KLiMgTe2 [P3m1], neutral Mg vacancy (V_Mg), Mg-rich growth conditions
functional: ML-r²SCAN+rVV10
defect formation energy: 3.94 eV

Rb3SbS3 [P213]
functional: ML-DFT-HSE06
predicted band gap: 3.62 eV

Pm2Ta2SiGe [P4/mmm]
functional: ML-DFT-r2SCAN
B_0: 105 GPa

Sc6Al3InGa6Te22 [Pc]
functional: ML-DFT-r2SCAN
B_0: 25.0 GPa

hexagonal Hf (10-10) on top of hexagonal AlN (10-10), coincidence cell 2
functional: ML-r²SCAN+rVV10 with HSE06 band edges
remark: this method failed a lab check
E_c − E_F at the interface: 2.45 eV

CuAu2AlTe4 [I-42m]
functional: ML-DFT-r2SCAN
resistivity ρ at 300 K: 62 uOhm cm

crystalline NbWC2 deposited on a-Al2O3
functional: ML-DFT-r2SCAN
remark: a learned potential made the glass; this method failed a lab check
eWF: 4.07 eV

amorphous Ti59S14Se15Te12
functional: ML-r²SCAN+rVV10
remark: a learned potential made the glass
gravimetric density: 4.98 g/cm^3